C2/m CuAl(001) on Pna21 CdP2(110) by ML-r²SCAN+rVV10 with HSE06 band edges (remark: this method failed a lab check) → electron barrier 1.1 eV